Estimated by a model fitted to DFT

We ran ML-estimated r²SCAN+rVV10 on P6/mmm NbAu2(10-10) on P-3m1 CaZn2P2(10-11) (remark: this method failed a lab check: work of separation) and found that its interfacial work of separation is 2.36 J m-2.
We ran ML-estimated r²SCAN+rVV10 on Fe(110) on TaB(101) (CrB structure) (remark: this method has passed no lab check, and failed one on pairs that react) and found that its interfacial work of separation is 4.23 J m-2.
When cubic LaPt<sub>2</sub>(110) grown on CsCl-type TlCl(110) is calculated with ML-estimated r²SCAN+rVV10 (remark: this method failed a lab check: work of separation), the interfacial work of separation is 1.38 J m-2.
When orthorhombic PtSi(011) grown on wurtz-stannite AgCd<sub>2</sub>GaS<sub>4</sub>(110) is calculated with ML-estimated r²SCAN+rVV10 (remark: this method failed a lab check: work of separation), the interfacial work of separation is 1.25 J m-2.
When R-3m Ti5Al2C3(0001) on Pmc21 AlGaN2(110) [wurtzite (10-10)] is calculated with ML-estimated r²SCAN+rVV10 (remark: this method failed a lab check: work of separation), the interfacial work of separation is 3.86 J m-2.
When Ru(0001) on Pd<sub>2</sub>Si(10−11) (Fe2P structure) is calculated with ML-estimated r²SCAN+rVV10 (remark: this method has passed no lab check, and failed one on pairs that react), the interfacial work of separation is 3.61 J m-2.
We ran ML-estimated r²SCAN+rVV10 on P4/mcc NbTe4(110) on Fm-3m CaF2(110) (remark: this method failed a lab check: work of separation) and found that its interfacial work of separation is 0.2 J m-2.
When Fm-3m Rb2O(111) on Pnma SrZrO3(010) is calculated with ML-estimated r²SCAN+rVV10, the interfacial work of separation is 1.35 J m-2.
We ran ML-estimated r²SCAN+rVV10 on aragonite-type LaBO<sub>3</sub>(101) grown on tetragonal RbAlF<sub>4</sub>(001) and found that its interfacial work of separation is 0.4 J m-2.
When Ca(111) on Si<sub>3</sub>N<sub>4</sub>(0001) (β-silicon nitride structure) is calculated with ML-estimated r²SCAN+rVV10 (remark: this method failed its lab check), the interfacial work of separation is 2.42 J m-2.
When Pnnm PtGe2(110) on Pm-3m CoGa(110) is calculated with ML-estimated r²SCAN+rVV10, the interfacial work of separation is 1.98 J m-2.
We ran ML-estimated r²SCAN+rVV10 on orthorhombic Co<sub>2</sub>Si(001) grown on trigonal GaAsO<sub>4</sub>(01-12) (remark: this method failed a lab check: work of separation) and found that its interfacial work of separation is 1.38 J m-2.
When hexagonal Ti<sub>2</sub>GaC(10-10) grown on bcc W(110) is calculated with ML-estimated r²SCAN+rVV10, the interfacial work of separation is 3.34 J m-2.
When cubic BAs(110) grown on monoclinic Pb<sub>2</sub>O<sub>3</sub>(10-1) is calculated with ML-estimated r²SCAN+rVV10, the interfacial work of separation is 2.36 J m-2.
When orthorhombic NiSi(001) grown on AlB2-type YSi<sub>2</sub>(10-11) is calculated with ML-estimated r²SCAN+rVV10, the interfacial work of separation is 2.1 J m-2.
We ran ML-estimated r²SCAN+rVV10 on tetragonal YPO<sub>4</sub>(110) grown on orthorhombic Ca<sub>2</sub>SnO<sub>4</sub>(010) and found that its interfacial work of separation is 0.96 J m-2.